# Properties predicted by machine learning for materials that may not exist

We ran ML-HSE06 hybrid DFT on the (21̄1̄4) surface of Li₂CeCl₆ (space group P3̄1c, no. 163) (from the bulk band edges) and found that its ionization potential is 8.92 eV.

We ran ML-HSE06 hybrid DFT on the (010) surface of NaBiTiO₄ (space group P2/c, no. 13) (from the bulk band edges) and found that its ionization potential is 6.11 eV.

When the (201̄) surface of Pu₂TiF₈ (space group C2/m, no. 12) (from the bulk band edges) is calculated with ML-r2SCAN+U, the ionization potential is 4.39 eV.

When the (10-1) surface of CaMgZnP2 (space group P2/m) (from the bulk band edges) is calculated with ML-HSE06 hybrid DFT, the ionization potential is 4.09 eV.

When the (110) surface of Al₂SeS₂ (space group I4₁md, no. 109) (from the bulk band edges) is calculated with ML-r2SCAN+rVV10, the ionization potential is 6.14 eV.

When the (100) surface of Na₆Be₈O₁₁ (space group P1̄, no. 2) (from the bulk band edges) is calculated with ML-HSE06 hybrid DFT, the ionization potential is 5.72 eV.

We ran ML-HSE06 hybrid DFT on the (121) surface of Ca₂Fe₃O₃Se₂ (space group Pbam, no. 55) (from the bulk band edges) and found that its ionization potential is 4.95 eV.

When the (210) surface of LaGaO3 (space group Pnma) (from the bulk band edges) is calculated with ML-r2SCAN meta-GGA, the ionization potential is 6.68 eV.

When the (100) surface of Sc₂TiO₆ (space group P4₂/mnm, no. 136) (from the bulk band edges) is calculated with ML-HSE06 hybrid DFT, the ionization potential is 8.00 eV.

We ran ML-HSE06 hybrid DFT on the (101̄) surface of RbMnHNb₃O₁₀ (space group C2/c, no. 15) (from the bulk band edges) and found that its ionization potential is 7.10 eV.

When the (112) surface of Sr2SnVO6 (space group P21/c) (from the bulk band edges) is calculated with ML-r2SCAN+U, the ionization potential is 5.36 eV.

When the (110) surface of Cs₂LiVO₄ (space group Cmc2₁, no. 36) (from the bulk band edges) is calculated with ML-HSE06 hybrid DFT, the ionization potential is 5.50 eV.

When the (40-1) surface of RbLuO2 (space group C2/c) (from the bulk band edges) is calculated with ML-HSE06 hybrid DFT, the ionization potential is 4.43 eV.

We ran ML-r2SCAN meta-GGA on the (121) surface of YMgTiN₃ (space group Pnma, no. 62) (from the bulk band edges) and found that its ionization potential is 4.48 eV.

When the (0001) surface of BaSn₃O₄ (space group P3̄, no. 147) (from the bulk band edges) is calculated with ML-r2SCAN meta-GGA, the ionization potential is 4.53 eV.

When the (010) surface of RuSbS (space group P2₁/c, no. 14) (from the bulk band edges) is calculated with ML-r2SCAN meta-GGA, the ionization potential is 5.18 eV.

We ran ML-r2SCAN meta-GGA on the (100) surface of nickel iodide (space group P2₁/c, no. 14) (from the bulk band edges) and found that its ionization potential is 5.87 eV.

When the (101) surface of LaAgTeS (space group P4̄2₁m, no. 113) (from the bulk band edges) is calculated with ML-HSE06 hybrid DFT, the ionization potential is 5.44 eV.

When the (001) surface of C₁₀H₈F₅O₄Re (space group P1̄, no. 2) (from the bulk band edges) is calculated with ML-HSE06 hybrid DFT, the ionization potential is 6.09 eV.

We ran ML-HSE06 hybrid DFT on the (111) surface of SrBiO3 (space group P21/c) (from the bulk band edges) and found that its ionization potential is 5.24 eV.

When the (100) surface of Ca₂SrSb₂ (space group P2₁/c, no. 14) (from the bulk band edges) is calculated with ML-HSE06 hybrid DFT, the ionization potential is 3.97 eV.

When the (210) surface of Sr₂MnTiO₆ (space group Fm3̄m, no. 225) (from the bulk band edges) is calculated with ML-HSE06 hybrid DFT, the ionization potential is 6.42 eV.

We ran ML-HSE06 hybrid DFT on the (110) surface of Tl₃NbSe₄ (space group I4̄3m, no. 217) (from the bulk band edges) and found that its ionization potential is 5.52 eV.

When the (111) surface of RbAg₃Te₂ (space group C2/m, no. 12) (from the bulk band edges) is calculated with ML-r2SCAN+rVV10, the ionization potential is 4.24 eV.

When the (001) surface of Y₂SnS₅ (space group P2₁2₁2, no. 18) (from the bulk band edges) is calculated with ML-HSE06 hybrid DFT, the ionization potential is 6.81 eV.

We ran ML-r2SCAN meta-GGA on the (0001) surface of tin diselenide (space group R3̄m, no. 166) (from the bulk band edges) and found that its ionization potential is 6.28 eV.

When the (100) surface of Ac₂MnAlO₆ (space group C2/m, no. 12) (from the bulk band edges) is calculated with ML-r2SCAN+U, the ionization potential is 4.12 eV.

When the (11-21) surface of LaO(NO3) (space group P-62m) (from the bulk band edges) is calculated with ML-r2SCAN meta-GGA, the ionization potential is 6.62 eV.

When the (010) surface of Sc₂Ti₂O₇ (space group C2/m, no. 12) (from the bulk band edges) is calculated with ML-HSE06 hybrid DFT, the ionization potential is 7.72 eV.

We ran ML-r2SCAN+U on the (110) surface of AlVSbO6 (space group P42nm) (from the bulk band edges) and found that its ionization potential is 7.28 eV.

When the (112) surface of CaWS₄ (space group I4₁/a, no. 88) (from the bulk band edges) is calculated with ML-r2SCAN meta-GGA, the ionization potential is 6.44 eV.

When the (100) surface of Ca₃V₄O₁₃ (space group C2/c, no. 15) (from the bulk band edges) is calculated with ML-HSE06 hybrid DFT, the ionization potential is 8.19 eV.